Estimates, from a fitted model

ML-estimated φ [eV]:
Pb0.5Sn0.5 (space group I41/amd) 4.22
Hf5Si4Ni4B3 4.29
BaSb4 4.02
La2CS 2.83
FeCuTeBr 4.82
La0.1Sr0.9B6 2.94
Pr0.98La0.02B5.87 2.99
CoNi2 4.91
Rb2PtC4N4Cl2 4.69
ScB4 4.11
Te0.04C0.94S0.96 5.16
ErSi2 4.15
La0.52Sr0.48B6 2.63
NbSi 4.35